We used a machine-learned model to estimate what the named method would give for every value below; these are not calculations or measurements. Some random noise has been added.

Evaluating the defect binding energy (pair and separate parts all uncharged, positive means bound) for a single Na interstitial in the first coordination shell of substitutional C on the O site in α-Al2O3 with estimated HSE06 gives about 4.4 eV.
With the estimated r2SCAN functional, the interface segregation energy for Ge occupying one Si site at an interface site in the Gd/Si(001) stack (remark: an idealized interface) works out to about 0.0 eV.
Method: estimated r2SCAN; property: relaxed work of separation (cost per unit area of detaching the film, with the impurity on the more favourable face); structure: AgMg(110) in contact with α-MoB-type MoB(112) across an interface containing N at 3.2 atoms per nm² (remark: not checked against measurements); value: 1.9 J/m².
Note that the estimated HSE06 pairing energy (isolated neutral defects minus neutral pair, positive if bound) for one Se atom in place of a host O atom paired with a single Ru interstitial at nearest-neighbour distance in BeO is about 0.3 eV.
Result for the first-neighbour pair formed by an extra Ru atom between lattice sites and F on the Te sublattice in CdTe (F-43m), estimated HSE06 level, binding energy (neutral pair relative to its separate neutral parts, positive if bound): 1.3 eV.
For a vacancy on the W sublattice immediately neighbouring the B-on-W substitution in WS2 (P63/mmc), the estimated HSE06 neutral-pair binding energy is 1.0 eV.
The estimated HSE06 data give the neutral binding energy (referenced to the two isolated neutral defects, positive if pairing is favoured) for As at a site normally held by Ge and one Mg atom in place of a host Ge atom on neighbouring sites in SiGe, ordered as zinc blende (the real alloy is random) as about 1.51 eV.
